Machine-learning estimates, not calculations

compound	functional	remark	work of separation [J/m²]
PbSe(100) [Fm$\bar{3}$m] covered by CuSe$_{2}$(010) [Pnnm]	surrogate r2SCAN+rVV10	this method failed a lab check: work of separation	0.41
Pm-3m TmAu(111) on R-3 CaSnO3(0001)	surrogate r2SCAN+rVV10	this method failed a lab check: work of separation	1.72
Pm-3m YZn(110) on Pm-3m LaPb3(110)	surrogate r2SCAN+rVV10	-	2.17
Ta(110) on RuB$_{2}$(110)	surrogate r2SCAN+rVV10	this method has passed no lab check, and failed one on pairs that react	5.42
Hf$_{2}$Ge(112) [I4/mcm] covered by TiSb$_{2}$(101) [I4/mcm]	surrogate r2SCAN+rVV10	-	2.54
Fd-3m HfW2(100) on Fm-3m Cu(111)	surrogate r2SCAN+rVV10	-	3.84
V$_{3}$B$_{4}$(001) [Immm] covered by Mg(10$\bar{1}$1) [P6$_{3}$/mmc]	surrogate r2SCAN+rVV10	-	3.18
Ba$_{3}$GeO(010) [Pnma] covered by Cr$_{3}$C$_{2}$(001) [Pnma]	surrogate r2SCAN+rVV10	this method failed a lab check: work of separation	1.44
NbPd$_{3}$(112) [I4/mmm] covered by W$_{5}$Si$_{3}$(101) [I4/mcm]	surrogate r2SCAN+rVV10	-	4.23
TiSb$_{2}$(112) [I4/mcm] covered by Pt$_{3}$Si(110) [C2/m]	surrogate r2SCAN+rVV10	-	2.57
Pm-3m TmIn3(111) on Fm-3m KBr(100)	surrogate r2SCAN+rVV10	this method failed a lab check: work of separation	0.37
SrAl$_{4}$O$_{7}$(110) [C2/c] covered by Ca$_{2}$Ga$_{2}$O$_{5}$(110) [Ima2]	surrogate r2SCAN+rVV10	-	2.06
Fd-3m YPt2(110) on R-3c LaCuO3(11-20)	surrogate r2SCAN+rVV10	-	3.81
CaSe(100) [Fm$\bar{3}$m] covered by Pb(111) [Fm$\bar{3}$m]	surrogate r2SCAN+rVV10	this method failed a lab check: work of separation	0.43
LaNbO$_{4}$(110) [C2/c] covered by La$_{2}$O$_{3}$(0001) [P$\bar{3}$m1]	surrogate r2SCAN+rVV10	-	1.1
P6/mmm TaB2(10-11) on Cmcm YGe(001)	surrogate r2SCAN+rVV10	-	1.94